Surrogate-model predictions

| compound | theory | work of separation [J/m²] |
|---|---|---|
| R$\bar{3}$c Al$_2$O$_3$(0001)/P$\bar{3}$m1 CaMg$_2$As$_2$(0001) interface | estimated r2SCAN+rVV10 | 1.42 |
| P$\bar{3}$1c Ti$_6$O(0001)/P6$_2$22 NbGe$_2$(0001) interface | estimated r2SCAN+rVV10 | 4.81 |